Estimates from a network trained on simulations (not calculations):

Within ML-r²SCAN+rVV10 with HSE06 band edges, Cu (001)/fluorite-type CaF2 (110) is found to have an n-SBH of 4.2 eV.

Within ML-r²SCAN+rVV10 with HSE06 band edges, Hf (0001)/Zr-terminated orthorhombic perovskite-type CaZrO3 (010) is found to have an n-SBH of 1.3 eV.

CoAl (110)/calcite-type MgCO3 (10−14) was studied in ML-r²SCAN+rVV10 with HSE06 band edges, where its n-SBH equals 2.7 eV.

Within ML-r²SCAN+rVV10 with HSE06 band edges, Rh (111)/ZrO2 (001) (baddeleyite type) is found to have an n-SBH of 1.8 eV.